Rough figures, taken from calculations and perturbed at random.

If you need the ΔEc (In0.25Ga0.75As0.6875P0.3125 relative to In0.0625Al0.9375As) for the InxAl1−xAs (x = 0.0625)/In0.25Ga0.75As0.6875P0.3125 interface (substrate: In0.25Ga0.75As(110)), approximate HSE06 with spin–orbit coupling gives -0.55 eV.
Result for chlorine diffusing interstitially in β-gallium(III) oxide (1- charge state), approximate r2SCAN level, (2 0 -1) in-plane migration barrier (upper bound): 2.1 eV.
Checked the approximate r2SCAN+rVV10 separation work for the R-3m CuRhO2(10-14)/Cmce potassium peroxide (010) interface and got 0.7 J m⁻².
We report the approximate HSE06 binding energy for Fermi energy at the valence band edge (positive = bound) for a nearest-neighbor Al_Ge–S_Ge pair in diamond-cubic germanium (Fd-3m) as about 1.27 eV.
Going by approximate HSE06, the dopant segregation energy (interface minus Si bulk) for Be substituting for Ge or Si at the Ge/Si(111) heterointerface (incorporated dose: 1.95x10^14 at/cm2) should be about -1.2 eV.
The approximate r2SCAN value of the GB segregation free energy for the Ru host with Ta solute at T = 850 K is -0.43 eV.
Estimated ΔEc (In0.75Ga0.25As relative to AlAs0.5625Sb0.4375) for AlAs0.5625Sb0.4375/In0.75Ga0.25As on InP(001) (approximate HSE06 with spin–orbit coupling): about -0.71 eV.
The dopant segregation energy (interface minus Si bulk) for Sb in place of Ge or Si at the interface of Si on Si0.75Ge0.25(001) (1.66×10¹⁴ per cm²) (remark: the alloy is an ordered stand-in), according to approximate HSE06, is 0.03 eV.
Based on approximate r2SCAN, the GB segregation energy E_seg per defect for a Σ9(221) grain boundary in Cu with C at interstitial site 1, O at the loose substitutional site and S at the tight substitutional site is estimated at about -0.91 eV.
When Al substituting for Ge or Si at the Ge/Si(001) heterointerface (incorporated dose: 1.69x10^14 at/cm2) is treated with approximate r2SCAN, the substitutional impurity energy in the bulk of the germanium, referenced to the principal interfacial site is about -0.10 eV.
